# Properties predicted by machine learning for materials that may not exist (not simulated directly)

Ba<sub>2</sub>LiZn<sub>3</sub> in Cmcm was studied in ML-DFT-r2SCAN, where its maximum Drude plasma frequency equals 3.23 eV.
Within ML-DFT-r2SCAN, Sr<sub>3</sub>ZrSe<sub>5</sub> in P3<sub>1</sub>21 is found to have a valence-band density-of-states effective mass of 1.19 m0.
Within ML-DFT-r2SCAN, K<sub>2</sub>AgAsO<sub>4</sub> in P-4 is found to have a vibrational free energy F<sub>vib</sub> at T = 1000 K of -329 meV/atom.
Within ML-DFT-r2SCAN, Ac<sub>4</sub>Al<sub>3</sub>Fe<sub>4</sub>Ni<sub>4</sub>Ge<sub>13</sub> in R3m is found to have an interband ε<sub>2</sub> at 0.75 eV of 35.5.
Cr4GaGe3 in R3 was studied in ML-DFT-r2SCAN, where its net magnetization equals 0.002 μB per atom.
Ti<sub>2</sub>VSi<sub>2</sub> in Cmmm was studied in ML-DFT-r2SCAN, where its T<sub>vis</sub> of a 10 nm film equals 23.6 %.
Within ML-DFT-r2SCAN, Ca4InGa3 in Pmm2 is found to have an interband ε<sub>2</sub> at 5 eV of 5.52.
Y<sub>2</sub>PtSe<sub>4</sub> in P4<sub>2</sub>/mnm was studied in ML-r²SCAN+rVV10, where its Debye temperature θ<sub>D</sub> from the average phonon frequency equals 264 K.
Within ML-r²SCAN+U shifted to the HSE06 gap, BaPd(PO4)2 in R-3 is found to have a n(E ⊥ c) at 589 nm of 2.23.
C15H14BrNO in P-1 was studied in ML-r²SCAN+rVV10 shifted to the HSE06 gap, where its n<sub>∞</sub> equals 1.81.
Within ML-DFT-r2SCAN, KSbO3 in C2/m is found to have a ratio of bulk modulus to shear modulus of 2.14.
Within ML-r²SCAN+rVV10, FeTl<sub>2</sub>As in P2/m is found to have a V/N of 24.3 A^3/atom.